Estimates from a network trained on simulations (not simulated directly)

We ran ML-r2SCAN meta-GGA on Na2PbSnO4 [C2] and found that its bulk modulus B is 78 GPa.
When the 1L Sb2Te3/Cd(0001) interface is calculated with ML-r2SCAN+rVV10, the unrelaxed W_sep is 0.49 J m⁻².
We ran ML-r2SCAN meta-GGA on the (21-31) surface of CaCu3Si2 [P6/mmm] and found that its work function φ is 3.82 eV.
When CsIn(TeO3)BrCl [P-1] (temperature: 300) is calculated with ML-r2SCAN meta-GGA, the isotope-pure κ_ph at T = 300 K, averaged over directions (BTE, r2SCAN) is 0.53 W m-1 K-1.
When LuIr6Sn6 [P6/mmm] is calculated with ML-r2SCAN meta-GGA, the G is 85 GPa.
When the 1L α-In2Se3 (tetrahedral In down)/Pd(100) interface is calculated with ML-r2SCAN+rVV10, the unrelaxed W_sep is 1.85 J m⁻².
When a Te3SeO8(001)/KGa3(110) junction is calculated with ML-r2SCAN+rVV10 with HSE06 band edges, the VBO (Te3SeO8 relative to KGa3) is -3.27 eV.
We ran ML-r2SCAN meta-GGA on La4Pd2Pt [R-3m] and found that its bulk modulus B is 50.9 GPa.
We ran ML-HSE06 with spin–orbit coupling on In0.125Al0.6875Ga0.1875As/Al0.0625Ga0.9375P0.625Sb0.375 on In0.3125Al0.6875P(001) (remark: this method failed a lab check) and found that its CBO (Al0.0625Ga0.9375P0.625Sb0.375 relative to In0.125Al0.6875Ga0.1875As) is 0.15 eV.
We ran ML-r2SCAN meta-GGA on a-Al2O3 with an Ag3Pt metal gate (remark: a learned potential made the glass; this method failed a lab check) and found that its EWF is 4.34 eV.
When non-crystalline Si11.7Sc10.3Y7.8Ta5.7O64.6 is calculated with ML-HSE06 hybrid DFT (remark: a learned potential made the glass), the predicted band gap E_g including band-tail states is 5.31 eV.
We ran ML-r2SCAN+rVV10 with HSE06 band edges on a CuZn(110)/olivine-type BeAl2O4(100) stack and found that its electron barrier height is 4.90 eV.
We ran ML-r2SCAN+rVV10 on a hexagonal C(0001)/YScO3(001) junction, fit 4 (remark: this method failed a lab check) and found that its work of separation W_sep is 0.34 J m⁻².
When the Nb3Mg(110) surface [Pm-3m] is calculated with ML-r2SCAN+rVV10, the surface formation energy is 2.19 J m⁻².
When a Cu6Sn5(001)/WS2(0001) junction is calculated with ML-r2SCAN+rVV10 (remark: this method failed a lab check), the work of separation W_sep is 0.46 J m⁻².
We ran ML-HSE06 hybrid DFT on BaAg2AuP [P63/mmc] and found that its predicted band gap E_g is 0.00 eV.
We ran ML-r2SCAN+U on the SrNpNi2Cl6F6(116) surface [I4/mmm] (from the bulk band edges) and found that its ionization energy is 7.56 eV.
When an amorphous SiO2/HfO2 stack with an oxide layer whose cations are 50% lutetium and 50% phosphorus is calculated with ML-r2SCAN meta-GGA (remark: a learned potential made the glass; this method failed a lab check; the HfO2 is largely crystalline), the ΔVt is -0.267 V.
We ran ML-r2SCAN meta-GGA on the CuV4Te8(110) surface [F-43m] and found that its surface formation energy is 0.39 J m⁻².
We ran ML-r2SCAN with HSE06 band edges on Mo substituting for As in NaHf2(AsO4)3 [R-3c] (remark: further charges may be stable) and found that its E(+1/0) - E_VBM is 4.07 eV.
We ran ML-r2SCAN+rVV10 with HSE06 band edges on a LiZnP(110)/ThSiO4(100) junction and found that its VBO (LiZnP relative to ThSiO4) is 3.95 eV.
When a neutral In vacancy in Ce2Pd4In5 [P21/m] (In-rich) is calculated with ML-r2SCAN meta-GGA, the formation enthalpy is 1.48 eV.
We ran ML-r2SCAN meta-GGA on NiSeP [Pmn21] and found that its bulk modulus B is 112 GPa.
When a RbTmO2(0001)/Sc2O2S(0001) junction is calculated with ML-r2SCAN+rVV10 with HSE06 band edges (remark: 4f levels left out), the VBO (RbTmO2 relative to Sc2O2S) is 2.34 eV.
When the KTaO3/BaxPb1−xHfO3 (x = 0.5) interface grown on K0.5Na0.5NbO3(001) is calculated with an ML model of a dielectric-dependent hybrid with spin–orbit coupling (remark: this method failed a lab check), the VBO (KTaO3 relative to Ba0.5Pb0.5HfO3) is -0.82 eV.
When Ge3As2 [R-3m] is calculated with ML-r2SCAN meta-GGA, the bulk resistivity at room temperature is 25.7 micro-ohm cm.
When Ca2O(OH)2 [P-3m1] is calculated with ML-r2SCAN+rVV10, the heat of formation is -2.37 eV atom⁻¹.
When ZnPt6Cu2 [P42/mnm] is calculated with ML-HSE06 hybrid DFT, the predicted band gap E_g is 0.00 eV.
When a neutral Ti vacancy in Ti2C25 [P-4n2] (Ti-rich) is calculated with ML-r2SCAN meta-GGA, the formation enthalpy is 3.82 eV.
When Ba2AsO(PO4)2 [C2/c] is calculated with ML-r2SCAN+U and HSE06, the clamped-ion dielectric permittivity ε(∞) is 2.66.
We ran ML-r2SCAN+rVV10 on 2L-LiPH2O2 (remark: this method failed a lab check) and found that its ideal work of separation is 0.153 J m⁻².
When the β-Al0.5In0.25Ga1.25O3/β-(AlxGa1−x)2O3 (x = 0.25) interface grown on β-Al1.5In0.5O3(−201) is calculated with an ML model of a dielectric-dependent hybrid with spin–orbit coupling (remark: this method failed a lab check), the CBO (β-Al0.5Ga1.5O3 relative to β-Al0.5In0.25Ga1.25O3) is 0.04 eV.